Machine-learning estimates, not calculations

c-Si, Be_Si–N_i complex; estimated DFT-HSE06; Eb (energy released on pairing) for neutral defects: 2.24 eV
o-HfO2 [#29], Hf_i–Mn_i complex; surrogate DFT-HSE06; Eb (energy released on pairing) for Hf_i^{+} + Mn_i^{0} ⇌ (Hf_i-Mn_i)^{+}: 1.22 eV
zinc-blende ZnSe [#216], Al_Zn–C_Se complex; estimated DFT-HSE06; Eb (energy released on pairing) for Al_Zn^{+} + C_Se^{-} ⇌ (Al_Zn-C_Se)^{0}: 0.86 eV
hexagonal GeO2, Sn_Ge–Ta_Ge complex; ML-DFT-HSE06; Eb (energy released on pairing) for Fermi level at the host's own trapped hole's level: -0.02 eV
baddeleyite (ZrO2), Hf_Zr–Be_i complex; surrogate DFT-HSE06 (remark: shallow levels aren't counted); transition level ε(2−/0) measured down from the CBM: 0.12 eV
h-BN [#194], O_N–Ti_B complex; ML-DFT-HSE06; Eb (energy released on pairing) for O_N^{-} + Ti_B^{-} ⇌ (O_N-Ti_B)^{2-}: 2.35 eV
bixbyite In2O3 [#206], Al_In–Ca_In complex; ML-estimated DFT-HSE06; Eb (energy released on pairing) for Al_In^{+} + Ca_In^{+} ⇌ (Al_In-Ca_In)^{2+}: 0.31 eV
diamond-cubic Ge, vacancy-mediated Mn diffusion on the Ge sublattice, -1 charge state; estimated DFT-r2SCAN; migration barrier: 0.97 eV
InP [F-43m], W migration by the interstitial mechanism, zinc-blende, charge +2; ML-estimated DFT-r2SCAN; migration barrier: 1.24 eV
monoclinic ZrHfO4 [#7], Ag_Zr–In_Hf complex, an ordered alloy; ML-DFT-HSE06 (remark: shallow levels aren't counted); transition level ε(2−/−) measured from the VBM: 1.17 eV
rhombohedral LaAlO3 [R-3c], P on O's site next to a vacancy of La; ML-DFT-HSE06; Eb (energy released on pairing) for Fermi energy at the conduction band edge: 0 eV
hexagonal La2O3 [P-3m1], C on O's site next to Sc on La's site; ML-DFT-HSE06; Eb (energy released on pairing) for C_O^{0} + Sc_La^{0} ⇌ (C_O-Sc_La)^{0}: 0.71 eV